nickel hafnium fluoride (NiHfF6) in P-1, (111) facet, from the bulk band edges
functional: ML-r²SCAN
E_vac − E_CBM: 4.2 eV

In2Li3O12P3(100) surface in C2/c, from the bulk band edges
functional: ML-HSE
E_vac − E_CBM: 2.8 eV

CuTa2O6 in P21/c, (010) surface, from the bulk band edges
functional: ML-r²SCAN
E_vac − E_CBM: 5.4 eV

magnesium sulfide (MgS2) in P-3m1, (10-13) facet, from the bulk band edges
functional: ML-HSE
E_vac − E_CBM: 3.4 eV

copper zinc oxide (Cu3Zn2O5) in P1, (-111) facet, from the bulk band edges
functional: ML-r²SCAN
E_vac − E_CBM: 4.8 eV

GeIn8Se8Sn(001) surface in P-1, from the bulk band edges
functional: ML-HSE
E_vac − E_CBM: 4.1 eV

GeIrTe(010) surface in P2_1/c, from the bulk band edges
functional: ML-HSE
E_vac − E_CBM: 4.3 eV

indium sulfide (InS) in I4/mmm, (211) facet, from the bulk band edges
functional: ML-HSE
E_vac − E_CBM: 4.4 eV